Predictions of a model fitted to DFT for real and hypothetical materials (not simulated directly):

ML-DD-r2SCANH with spin-orbit coupling predicts that Ba7Cl2F12 (space group No. 174) has an excess of the least direct gap over the band gap by DD-r2SCANH of 0.01 eV.
ML-r2SCAN+U+rVV10 shifted to the HSE06 gap predicts that BiCrCl6 (space group C2) has a refractive index at 589 nm of 2.1.
ML-r2SCAN and HSE06 gives CsGd(CO3)2 (space group No. 2) an ionic permittivity of 5.
ML-r2SCAN with HSE06 band edges gives the Ga2AsSb (001)/TaAl3 interface (remark: this method failed a lab check) a hole barrier of 0.4 eV.
ML-r²SCAN gives La4Mn4AgGe3 (space group No. 129) a states at Fermi level of 0.45 per eV per atom.
ML-HSE06 predicts that Ag2WO4 (space group No. 15) has an estimated least direct gap of 3.1 eV.
ML-r²SCAN gives ScPS (space group No. 71) an elastic constant (C11) of 207 GPa.
ML-r2SCAN+rVV10 predicts that Mg8H11N3O4 (space group No. 125) has a universal anisotropy index of 0.4.